Predictions of a model fitted to DFT for possibly hypothetical materials (not simulated directly).

Compound, Symmetry, Functional, Plasma frequency ω_p [eV]
BaCu3Sb2, C2/m, ML-r²SCAN+rVV10, 3.06
YbPdGa, Pnma, ML-r2SCAN, 3.39
Cu3SeS, "Ama2, orthorhombic", ML-r2SCAN, 2.86
Sr2PdZn4Ga3, "P-4m2, tetragonal", ML-r2SCAN, 4.81
Sr10Fe10O27, "Pmm2, orthorhombic", ML-r²SCAN+U, 1.69
ErFe3B, "P4mm, tetragonal", ML-r2SCAN, 3.52
YMnRhGe2, "I-4m2, tetragonal", ML-r2SCAN, 2.33
Pb7Au2Se2, "Imm2, orthorhombic", ML-r2SCAN, 2.98
FeBiPd4W3Au4, "P4/mmm, tetragonal", ML-r2SCAN, 4.39
Ga6InPt, "C2/m, monoclinic", ML-r2SCAN, 6.03
LaTmAg4Ca2, "R-3m, rhombohedral", ML-r2SCAN, 4.15
BaCaMg2Ti4, "P21/m, monoclinic", ML-r2SCAN, 1.86